ML-r2SCAN predicts that monoclinic SbYSe4 (P21/c) has an average volume per atom of 27.8 Å³ per atom. ML-r²SCAN+U shifted to the HSE06 gap gives triclinic Mn3CoCr2(BiO4)6 (P1) a reciprocal dispersive power of 10.5.